- Ba5SrPt4 (C2/m), (100) facet: ML-r2SCAN surface energy 0.34 J/m2
- LaMg5Ga2 (Immm), (103) surface: ML-r2SCAN surface energy 0.84 J/m2
- Cu5InSi2Se8 (P1), (100) surface: ML-r2SCAN surface energy 0.32 J/m2
- La7YP16Rh16 (I4/mmm), (112) facet: ML-r²SCAN+rVV10 surface energy 1.38 J/m2
- magnesium silicon diphosphide (Pca2_1), (320) facet: ML-r2SCAN surface energy 0.87 J/m2
- Y2Pd12Ni7 (P-3), (10-10) facet: ML-r2SCAN surface energy 1.67 J/m2
- BGaAl2Sb4 (I-42m), (110) facet: ML-r²SCAN+rVV10 surface energy 0.82 J/m2
- Sc2MnCo19Re (Cm), (20-1) facet: ML-r2SCAN surface energy 2.30 J/m2